MnPt₉As₂ (space group P4/mmm) by ML-r²SCAN -> maximum plasma frequency 2.8 eV
CaInGa3 (space group Pmn21) by ML-r²SCAN -> maximum plasma frequency 4.7 eV
TlSn₂S₂ (space group I4/mmm) by ML-r²SCAN -> maximum plasma frequency 4.1 eV
EuSr₅Zn₄ (space group P4/mmm) by ML-r²SCAN -> maximum plasma frequency 3.5 eV